Estimates for ideal, clean interfaces

* orthorhombic HfSi (210) deposited on cubic Cs2TeCl6 (100): ML-estimated r2SCAN+rVV10 (remark: this method failed a lab check: work of separation) ideal work of separation (W_sep) 0.41 J/m^2
* orthorhombic SrN6 (011) deposited on half-Heusler NbFeSb (110): ML-estimated r2SCAN+rVV10 ideal work of separation (W_sep) 1.09 J/m^2
* cubic BaNbO3 (100) deposited on cubic Pd3Sn (111): ML-estimated r2SCAN+rVV10 ideal work of separation (W_sep) 1.6 J/m^2
* cubic SrHg (111) deposited on cubic YPt3 (100): ML-estimated r2SCAN+rVV10 ideal work of separation (W_sep) 2.85 J/m^2
* hexagonal Sr (10-10) deposited on orthorhombic Ir3Si4 (100): ML-estimated r2SCAN+rVV10 ideal work of separation (W_sep) 2.3 J/m^2
* Ce(001) on Nb2C(01−12) (anti-CdI2 structure): ML-estimated r2SCAN+rVV10 (remark: this method has passed no lab check, and failed one on pairs that react) separation work 3.05 J/m^2
* Im-3m Li(111) on C2/c SnNb2O6(001): ML-estimated r2SCAN+rVV10 (remark: this method failed a lab check: work of separation) ideal work of separation (W_sep) 1.79 J/m^2
* monoclinic Li3TaO4 (001) deposited on tetragonal K2HgO2 (001): ML-estimated r2SCAN+rVV10 ideal work of separation (W_sep) 0.41 J/m^2
* P6/mmm HfB2(0001) on Fm-3m LaTe(100): ML-estimated r2SCAN+rVV10 ideal work of separation (W_sep) 2.43 J/m^2
* rhombohedral Cs2O (10-14) deposited on cubic GaAs (100): ML-estimated r2SCAN+rVV10 ideal work of separation (W_sep) 1.11 J/m^2
* MgCu2-type NdPt2 (110) deposited on orthorhombic Hf3AlN (010): ML-estimated r2SCAN+rVV10 ideal work of separation (W_sep) 4.26 J/m^2
* P-3m1 CaZn2As2(0001) on R-3m RbErO2(0001): ML-estimated r2SCAN+rVV10 ideal work of separation (W_sep) 0.27 J/m^2
* hexagonal Ta2AlC (0001) deposited on monoclinic Zn2V2O7 (110): ML-estimated r2SCAN+rVV10 (remark: this method failed a lab check: work of separation) ideal work of separation (W_sep) 3.04 J/m^2
* hexagonal WN (0001) deposited on cubic PbSe (111): ML-estimated r2SCAN+rVV10 (remark: this method failed a lab check: work of separation) ideal work of separation (W_sep) 1.28 J/m^2
* tetragonal Mo5Ge3 (101) deposited on tetragonal TiAl3 (112): ML-estimated r2SCAN+rVV10 ideal work of separation (W_sep) 3.42 J/m^2
* cubic TiC (100) deposited on cubic Nb3Al2C (110): ML-estimated r2SCAN+rVV10 ideal work of separation (W_sep) 3.2 J/m^2
* Fd-3m ZnFe2O4(100) on Fd-3m ZnRh2O4(100): ML-estimated r2SCAN+rVV10 ideal work of separation (W_sep) 5.34 J/m^2
* R3m MoS2(0001) on F-43m GaSb(111)B: ML-estimated r2SCAN+rVV10 ideal work of separation (W_sep) 0.23 J/m^2
* P-6m2 MoC(10-10) on Pm-3n Mo3Si(110): ML-estimated r2SCAN+rVV10 ideal work of separation (W_sep) 4.95 J/m^2
* rutile-type IrO2 (110) deposited on tetragonal Mo2B (101): ML-estimated r2SCAN+rVV10 ideal work of separation (W_sep) 3.88 J/m^2
* Cd (0001) on C54-structured TiSi2 (010): ML-estimated r2SCAN+rVV10 (remark: this method has passed no lab check, and failed one on pairs that react) separation work 1.4 J/m^2
* R-3m MoB2(10-14) on I4/mmm Mn2Au(110): ML-estimated r2SCAN+rVV10 ideal work of separation (W_sep) 3.06 J/m^2
* Fm-3m Pt(111) on Immm CsO(010): ML-estimated r2SCAN+rVV10 (remark: this method failed a lab check: work of separation) ideal work of separation (W_sep) 0.93 J/m^2
* I41/amd Mo2N(001) on Fm-3m Fe3Al(100): ML-estimated r2SCAN+rVV10 ideal work of separation (W_sep) 5.15 J/m^2